To the reader: each result here is what a machine-learned model estimates the named functional would give, not a calculation or measurement. Some random noise has been added.

Density functional theory with ML-predicted r²SCAN+rVV10 puts the interfacial work of separation (both surfaces relaxed, impurity retained by the one that binds it more strongly) for the Rh(111)/α-cristobalite-structured SiO2(101) interface with H at an areal density of 12.2 nm^-2 (remark: this method failed a lab check: a work of adhesion's change between two substrates) at 0.3 J/m².
When a layer of Al(001) on a substrate of LiF(001) with 5.6e14 Mg atoms per square centimetre sandwiched between them (remark: not checked against measurements) is treated with ML-predicted r2SCAN, the interfacial work of separation is 0.6 J/m².
We report the ML-predicted HSE06 association energy (neutral defects, isolated defects minus complex) for the complex formed by a fluorine interstitial and a chlorine interstitial (F<sub>i</sub>–Cl<sub>i</sub>) in rhombohedral perovskite LAO as 1.2 eV.
For a nearest-neighbor Br_Ge–Hᵢ pair in zinc-blende SiGe (chemically ordered alloy), ML-predicted HSE06 gives the binding energy (positive if they attract) (between neutral defects) as about 1.9 eV.
The ML-predicted r2SCAN number for the minimum segregation energy (interface minus semiconductor interior, at the most favourable site) of S occupying one Si site at the interface of TaGe2 on Si(100) (remark: an idealized interface) is -1.7 eV.
Method: ML-predicted r2SCAN; property: segregation energy (best interface site versus semiconductor bulk, negative values favour pile-up); structure: Be substituting for Si located at the Si(100)/WC boundary (remark: an idealized interface); value: -2.7 eV.
The table lists the ML-predicted r2SCAN interfacial work of separation for the interface between Ru(0001) and β-silicon nitride-structured Si3N4(10-10) containing 10.2 atoms of F per square nanometre (remark: not checked against measurements) as 1.1 J/m².
